Estimates, from a fitted model

Columns: ML-estimated optical refractive index; ML-estimated bandgap [eV]; ML-estimated atomic volume [Å³]; ML-estimated modulus of compression [gigapascals]
CeCo3O6 2.7 1.3 10.76 160
Tl2Sn2S3O12 1.8 4.4 15.56 26
CuLiF3 1.5 3.7 10.24 56
InMnKCl6 1.7 4.0 27.4 16
Ca2SeO5 1.7 4.6 13.98 70
rhombohedral NiSiO3 [No. 167] 1.8 4.6 9.62 170
SrVBiO5 2.1 2.8 15.46 50
K2CuCl4 1.7 1.9 26.9 18
WFeK3C6O8 1.8 2.1 15.92 41
IF3 1.7 3.1 17.30 13
Pt2Bi2S7 4.0 1.0 21.5 44
W2BiAgS8 3.5 1.4 21.6 43
NiBe3Rb2F10 1.4 5.9 13.54 38
monoclinic PSeCl3F6 [No. 14] 1.5 4.3 19.48 10
Ti2NdNaO6 2.3 3.3 11.69 160
Ba2Lu2H24Cl4O15 1.6 6.1 11.25 31
Ir2BiLiO6 2.2 0.26 11.55 150
Cr5La3O12 2.2 2.7 12.08 160
Co4NaSbO7 2.1 2.3 10.98 140
CrSr9P7O28 1.7 3.7 13.57 80
BaSrAsF [P4/nmm] 2.6 1.6 27.6 40
Ho4BaSO10 1.9 5.7 13.89 130
Mg2K2Se3O12 1.6 5.1 14.30 42
tetragonal Tl3SbF6 [No. 84] 1.8 4.0 20.2 21